Machine-learning estimates, not calculations

Formula	Functional	Remark	W_sep [J m⁻²]
Fm-3m Rh(110) on Fm-3m Cu(110)	estimated r2SCAN+rVV10	-	4.06
rhombohedral Ti₂O₃(01-12) with an orthorhombic ScSi(111) overlayer	estimated r2SCAN+rVV10	-	1.73
Ti(0001) on Mg-ended KMgF3(001) (cubic perovskite structure)	estimated r2SCAN+rVV10	this method failed a lab check: a work of adhesion's change between two substrates	0.79
I41/amd YSi2(001) on P63/mmc PtSn(10-10)	estimated r2SCAN+rVV10	-	1.73
monoclinic Ta₆S(10-1) with a monoclinic NbTe₂(10-1) overlayer	estimated r2SCAN+rVV10	-	1.57
Fe(110) in contact with TaSi₂(10−11)	estimated r2SCAN+rVV10	this method has passed no lab check, and failed one on pairs that react	4.11
Pb(111) on MgWO4(−111) (wolframite structure)	estimated r2SCAN+rVV10	this method failed a lab check: a work of adhesion's change between two substrates	0.35
defect chalcopyrite ZnAl₂Se₄(001) with a C15 PrPt₂(110) overlayer	estimated r2SCAN+rVV10	this method failed a lab check: work of separation	1.89
orthorhombic YGe₃(010) with a body-centered cubic Ta(110) overlayer	estimated r2SCAN+rVV10	-	4.86
cubic LaZn(110) with an orthorhombic ScSi(010) overlayer	estimated r2SCAN+rVV10	-	1.75
P-3m1 CaCd2P2(0001) on P-3m1 CaMg2Bi2(0001)	estimated r2SCAN+rVV10	-	1.01
cubic GaAs(110) with a CrSi2-type NbGe₂(10-10) overlayer	estimated r2SCAN+rVV10	this method failed a lab check: work of separation	1.49
cubic Rb₂PtCl₆(111) with a distorted antiperovskite Ca₃AsN(110) overlayer	estimated r2SCAN+rVV10	-	1.21
Pm-3m ZrRu(110) on P6422 TaSi2(10-11)	estimated r2SCAN+rVV10	-	4.2
Fm-3m LaTe(100) on P4/nmm TaMoN(001)	estimated r2SCAN+rVV10	-	1.13
orthorhombic LaGaO₃(100) with a monoclinic Pd₇Se₂(001) overlayer	estimated r2SCAN+rVV10	this method failed a lab check: work of separation	1